Surrogate-model predictions

SnO2, vacancy-assisted Re on Sn sites (with V_Sn) in the -3 charge state, rutile / estimated HSE06 / migration energy: 3.63 eV
SiC in P63mc, Si-site N with an adjacent Si vacancy in charge state +3, 4H / ML-estimated r2SCAN / diffusion barrier: 6.21 eV
zinc-blende GaP, Mo in interstitial configuration in the +2 charge state / ML-r2SCAN / energy barrier for diffusion (excluding formation): 1.33 eV
zinc-blende ZnTe, Zr_Zn–V_Zn pair in the 0 charge state / surrogate r2SCAN / migration barrier: 1.45 eV
rhombohedral LaAlO3, -1 state of B on interstitial sites / ML-estimated r2SCAN / migration enthalpy: 1.76 eV
rhombohedral YOF, Sn_i in the +2 charge state / estimated r2SCAN / diffusion barrier: 2.06 eV
zinc blende AlAs in F4̄3m, vanadium diffusing interstitially, charge state +2 / surrogate r²SCAN / migration barrier: 1.62 eV
Al2O3, Co_int in charge state +2, θ-phase / ML-r2SCAN / migration barrier: 0.46 eV
Ge in Fd-3m, Mg_Ge bound to a nearest-neighbour Ge vacancy, q = -3, diamond-cubic / surrogate HSE06 / migration barrier: 1.27 eV
Sc2O3 in Ia-3, Mn migration by the interstitial mechanism, bixbyite, charge +2 / estimated r2SCAN / hopping barrier for long-range diffusion: 1.11 eV
zircon, ZrSiO4, Br interstitial [+3] / ML-estimated HSE06 / energy barrier for diffusion (excluding formation): 0.83 eV
cuprite Cu2O, mobile interstitial In in charge state +3 / estimated HSE06 / diffusion barrier: 0.58 eV